Y2Ti2Tl2Rh (Imm2) by ML-r²SCAN => bare plasma frequency ω_pl 1.84 eV
amorphous SiO2/HfO2 with an oxide layer of 75% P and 25% Ti by ML-r²SCAN (remark: a learned potential made the glass; this method failed a lab check; the HfO2 is largely crystalline) => change in threshold voltage -0.424 V
tetragonal CdMgGe2As4 (I-4, no. 82), O_As center, in the growth that favours it most by ML-r2SCAN+rVV10 with HSE06 band edges (remark: further charges may be stable) => formation energy (E_F = E_g/2) 3.04 eV
trigonal TiMnTeO6 (P-31c, no. 163) by ML-HSE06 => estimated VBM–CBM gap 3.16 eV
amorphous Ag41S59 by ML-r2SCAN+rVV10 (remark: a learned potential made the glass) => per-atom formation energy 0.03 eV atom⁻¹
monoclinic C3AsN3F8 (C2/c, no. 15), Va_F center by ML-r2SCAN+rVV10 with HSE06 band edges (remark: further charges may be stable) => (0/+) defect level above the top of the valence band 2.15 eV
tetragonal Ta2Ni(211)/trigonal BaMg2P2(0001) Schottky contact by ML-r2SCAN+rVV10 with HSE06 band edges (remark: this method failed a lab check) => Φ_Bn 0.13 eV
InxAl1−xAs (x = 0.9375)/Al0.5625Ga0.4375As0.125Sb0.875 heterojunction, pseudomorphic on GaSb(001) by ML-HSE06+SOC (remark: this method failed a lab check) => valence band step from Al0.5625Ga0.4375As0.125Sb0.875 to In0.9375Al0.0625As -0.32 eV
tetragonal CuErAs2 (102) (P4/nmm, no. 129) by ML-PBEsol => surface energy γ 1.07 J/m2
monoclinic Si6SbSe3S2 (C2/m, no. 12) by ML-r2SCAN+rVV10 => E_f -0.23 eV atom⁻¹
tetragonal In4AsTe3 (I4/mmm, no. 139), neutral Va_Te center, Te-rich by ML-r2SCAN+rVV10 => formation energy 1.48 eV
rhombohedral RbErO2(0001) deposited on orthorhombic germanium monosulfide (100), fit 2 by ML-r2SCAN+rVV10 with HSE06 band edges (remark: 4f levels left out) => valence band step from GeS to RbErO2 0.72 eV
hexagonal AgLa3SiSe7 (P6_3, no. 173), at 300 K by ML-r2SCAN+rVV10 => isotopically pure lattice thermal conductivity 1.67 W/(m·K)
Ca5NbN5 (C2/m), N migration by the interstitial mechanism, path: the easiest by ML-r2SCAN on a learned potential's paths => migration barrier E_m 1.37 eV
iron(110) in contact with ThH2-type diplatinum silicide (101) by ML-r2SCAN+rVV10 (remark: this method failed a lab check) => ideal work of separation (W_sep) 3.63 J/m2
cubic AlMgLiP2 (F-43m, no. 216), P_Al center, in the growth that favours it most by ML-r2SCAN+rVV10 with HSE06 band edges (remark: further charges may be stable) => formation energy (E_F = E_g/2) 1.65 eV
cubic Ir12Ga4LiAs16 (I-43m, no. 217) by ML-r²SCAN => shear modulus G 71 GPa
amorphous Ge39Ga22Si3S36 by ML-HSE06 (remark: a learned potential made the glass) => estimated gap without tail states 1.93 eV
triclinic GaLu5S9 (P-1, no. 2), diffusion of interstitial sulfur, path: the easiest by ML-r2SCAN+rVV10 on a learned potential's paths => migration barrier E_m 0.75 eV
orthorhombic SnAg2TeSe2 (Cmc2_1, no. 36) by ML-r2SCAN+rVV10 (remark: without LO-TO splitting) => highest phonon wavenumber at q = 0 (without LO–TO splitting) 234 cm⁻¹
trigonal ZrRb2Br6 (P-31m, no. 162) by ML-HSE06 => estimated VBM–CBM gap 3.99 eV
rhombohedral AlAuNiHf (R-3, no. 148) by ML-r²SCAN => bulk modulus B 162 GPa
cubic iron monosilicide (110) deposited on defect chalcopyrite zinc aluminum selenide (001), fit 2 by ML-r2SCAN+rVV10 with HSE06 band edges => valence band step from ZnAl2Se4 to FeSi 0.84 eV
cubic sodium bromide (100) deposited on tetragonal strontium molybdate (001) by ML-r2SCAN+rVV10 with HSE06 band edges => valence band step from SrMoO4 to NaBr 1.16 eV
cubic Nb13Ti3 (Pm-3m, no. 221), neutral Va_Nb center, Nb-rich by ML-PBEsol => formation energy 2.45 eV
triclinic Zr2Hf3Sr5O15 (P1, no. 1) by ML-r2SCAN+rVV10 => isotope-pure κ_ph at T = 300 K, averaged over directions (BTE, r2SCAN) 2.65 W/(m·K)
SiB3H2AuSN4 (P21/c), (11-3) surface by ML-r2SCAN+rVV10 => E_vac − E_VBM 5.63 eV
orthorhombic Cu2Fe4La (110) (Pnnm, no. 58) by ML-r²SCAN => surface energy γ 1.50 J/m2
2L-AlTe by ML-r2SCAN+rVV10 (remark: this method failed a lab check) => interfacial work of separation 0.215 J/m2
Sn2ClF3 (Cmcm), (100) surface, from the bulk band edges by ML-r²SCAN => E_vac − E_VBM 6.00 eV
rhombohedral NaInSe2(01-12) deposited on tetragonal scandium vanadate (100) by ML-r2SCAN+rVV10 with HSE06 band edges => valence band step from ScVO4 to NaInSe2 2.33 eV
Hf3Rh5/6H-SiC(0001) interface by ML-r²SCAN => interface energy E_int 1.57 J/m2